Values estimated by a neural network for known or invented materials (not calculations).

[ML-r²SCAN+rVV10] Cmme Pb2OClF(010) with a P-4m2 InGaP2(112) [zincblende (110)] overlayer (remark: this method failed a lab check): work of separation W_sep = 0.46 J/m²
[ML-r²SCAN+rVV10] Immm CsS(101) with a Fm-3m HoAs(100) overlayer (remark: this method failed a lab check): work of separation W_sep = 0.41 J/m²
[ML-r²SCAN+rVV10] I-42d CuGaS2(101) with a P6_3/m Ti3Se4(10-10) overlayer (remark: this method failed a lab check): work of separation W_sep = 1.21 J/m²
[ML-r²SCAN+rVV10] P4/mbm YB4(001) with a P6_3/mmc VP(10-10) overlayer, coincidence cell 3 (remark: this method failed a lab check): work of separation W_sep = 2.81 J/m²